Estimates from a network trained on simulations for real and hypothetical materials (not first-principles results):

[ML-r2SCAN+rVV10] non-crystalline 60.2BaO-32.3SiO2-7.5B2O3 (mol%) (remark: a learned potential made the glass): mass density (ρ) = 4.52 g cm⁻³
[ML-r2SCAN+rVV10] non-crystalline 67ZrO2-23.1TiO2-9.9Ta2O5 (mol%) (remark: a learned potential made the glass): mass density (ρ) = 5.76 g cm⁻³
[ML-r2SCAN+rVV10] non-crystalline Si0.55B0.39Al0.06O0.546N0.819 (remark: a learned potential made the glass): mass density (ρ) = 2.51 g cm⁻³
[ML-r2SCAN+rVV10] amorphous Si50Hf28Sr22 oxynitride with 48% N (remark: a learned potential made the glass): mass density (ρ) = 5.22 g cm⁻³